Machine-learning estimates, not calculations

the titanium(10-11) [P6_3/mmc]/Ti2GaC(0001) [P6_3/mmc] interface was studied in ML-predicted r2SCAN+rVV10, where its work of separation equals 4.2 J m-2.
Within ML-predicted r2SCAN+rVV10, the copper gallium sulfide (101) [I-42d]/Ga3PO7(11-20) [R3m] interface is found to have a work of separation of 0.98 J m-2.
Within ML-predicted r2SCAN+rVV10, the BaAgP(10-10) [P6_3/mmc]/sodium bromide (110) [Fm-3m] interface is found to have a work of separation of 0.38 J m-2.
Within ML-predicted r2SCAN+rVV10, the AgScSe2(10-10) [P-3m1]/Bi2OS2(001) [P4/nmm] interface is found to have a work of separation of 0.49 J m-2.